Learned estimates of DFT results for known or invented materials:

ML-r2SCAN+rVV10 with HSE06 band edges run on orthorhombic magnesium sulfide (MgS) (space group #62), point defect S_i, in the growth that favours it most (remark: further charges may be stable) finished: formation energy ΔE_f with the Fermi level at the center of the bandgap = 1.30 eV
ML-HSE run on monoclinic praseodymium aluminum borate, (1 1 -1) face, from the bulk band edges (remark: 4f levels left out) finished: ionisation energy = 8.37 eV
ML-r2SCAN+rVV10 with HSE06 band edges run on orthorhombic Na2AuSb (space group #63), point defect Sn_Sb (remark: further charges may be stable) finished: (−1/0) defect level above the top of the valence band = 0.37 eV
ML-r2SCAN+rVV10 run on a-SbSeS (atomic ratio Sb:Se:S = 15:69:16) (remark: a learned potential made the glass) finished: formation energy = 0.02 eV per atom
ML-r²SCAN run on orthorhombic NaHfMoAu2O7 (space group #36) (remark: without LO-TO splitting) finished: highest phonon wavenumber at q = 0 (without LO–TO splitting) = 881 1/cm
ML-r²SCAN run on monoclinic Na3B4Y32 (space group #10) finished: bulk modulus B = 37.5 GPa
ML-r2SCAN+rVV10 run on amorphous B50Fe25Ta14N11 at 2.484 g/cm³ (remark: a learned potential made the glass) finished: Young's modulus E = 288 GPa
ML-r2SCAN+rVV10 with HSE06 band edges run on rhombohedral TlSbTe2(0001)/cubic BaO(100) junction finished: valence band offset (film relative to the substrate) = 1.41 eV
ML-r2SCAN+rVV10 with HSE06 band edges run on rhombohedral RbSmS2(10-14) with an anti-ThCr2Si2-type Gd2BiO2(101) overlayer (remark: this method failed a lab check; 4f levels left out) finished: n-type SBH = 0.60 eV
ML-HSE run on hexagonal SrZnOTe (space group #186), (11-20) face, from the bulk band edges finished: ionisation energy = 4.96 eV
ML-r²SCAN run on amorphous Si56Ta31Sr13 oxynitride with 32% N (remark: a learned potential made the glass) finished: estimated bandgap energy with band tails included = 2.64 eV
ML-r²SCAN run on Ga2SnTeSe3 (space group Imma), (301) surface finished: specific surface energy = 0.18 J/m2